Estimates for ideal, clean interfaces

tetragonal LaOF(100) deposited on orthorhombic Sb2Se3(100)
functional: estimated r2SCAN+rVV10
interface separation energy: 0.43 J m-2

Pu2C3-type Y2C3(100) deposited on tetragonal W2B(001)
functional: estimated r2SCAN+rVV10
interface separation energy: 3.79 J m-2

hexagonal Ta4AlC3(0001) deposited on cubic GaAs(110)
functional: estimated r2SCAN+rVV10
remark: this method failed a lab check: work of separation
interface separation energy: 2.81 J m-2

Pm-3m PrHg(111) on P-3m1 CaMg2N2(0001)
functional: estimated r2SCAN+rVV10
remark: this method failed a lab check: work of separation
interface separation energy: 1.26 J m-2

orthorhombic ScGe(111) deposited on cubic Si(111)
functional: estimated r2SCAN+rVV10
remark: this method failed a lab check: work of separation
interface separation energy: 2.31 J m-2

orthorhombic BaPd(010) deposited on hexagonal VP(10-10)
functional: estimated r2SCAN+rVV10
interface separation energy: 1.23 J m-2

orthorhombic ScGe(010) deposited on hexagonal CaP(10-10)
functional: estimated r2SCAN+rVV10
remark: this method failed a lab check: work of separation
interface separation energy: 1.34 J m-2

hexagonal close-packed Os(0001) deposited on hexagonal NbSe2(0001)
functional: estimated r2SCAN+rVV10
interface separation energy: 1.53 J m-2

hexagonal ScB2(11-20) deposited on hexagonal BaAg5(11-21)
functional: estimated r2SCAN+rVV10
interface separation energy: 2.24 J m-2

P63/mmc SrCuAs(10-10) on F-43m CdS(100)
functional: estimated r2SCAN+rVV10
interface separation energy: 0.96 J m-2

TiN(001) on BeO(10−10) (wurtzite structure)
functional: estimated r2SCAN+rVV10
remark: this method failed a lab check: a work of adhesion's change between two substrates
work of interfacial separation per unit area: 0.74 J m-2

cubic LaMg(100) deposited on tetragonal Pt2Si(112)
functional: estimated r2SCAN+rVV10
interface separation energy: 3.18 J m-2

CsCl-type TbMg(100) deposited on orthorhombic BaPd(010)
functional: estimated r2SCAN+rVV10
interface separation energy: 1.29 J m-2

rhombohedral Ni3C(01-12) deposited on cubic ScPt(110)
functional: estimated r2SCAN+rVV10
interface separation energy: 3.71 J m-2

tetragonal CuGaS2(110) deposited on t-HfO2(001)
functional: estimated r2SCAN+rVV10
interface separation energy: 0.95 J m-2

orthorhombic HfSi2(001) deposited on cubic ThN(100)
functional: estimated r2SCAN+rVV10
interface separation energy: 2.02 J m-2

rhombohedral KYS2(10-14) deposited on chalcopyrite CuAlTe2(110)
functional: estimated r2SCAN+rVV10
interface separation energy: 0.5 J m-2

cubic Laves phase HfMo2(111) deposited on CsCl-type YAg(111)
functional: estimated r2SCAN+rVV10
interface separation energy: 3.97 J m-2

tetragonal V3B2(110) deposited on rhombohedral Al4C3(0001)
functional: estimated r2SCAN+rVV10
remark: this method failed a lab check: work of separation
interface separation energy: 2.76 J m-2

CsCl-type YAg(110) deposited on body-centered cubic V(100)
functional: estimated r2SCAN+rVV10
interface separation energy: 2.81 J m-2

delafossite PtCoO2(0001) deposited on rhombohedral YOF(01-12)
functional: estimated r2SCAN+rVV10
remark: this method failed a lab check: work of separation
interface separation energy: 1.95 J m-2

cubic SnTe(110) deposited on cubic CaF2(110)
functional: estimated r2SCAN+rVV10
interface separation energy: 0.33 J m-2

rhombohedral CaUO4(01-12) deposited on tetragonal K2MgH4(001)
functional: estimated r2SCAN+rVV10
interface separation energy: 0.44 J m-2

hexagonal WC(10-10) deposited on tetragonal TiAl3(112)
functional: estimated r2SCAN+rVV10
interface separation energy: 3.9 J m-2